Surrogate-model predictions

1. 3C-SiC, Hf_int(+2): ML-estimated r2SCAN migration barrier 1.96 eV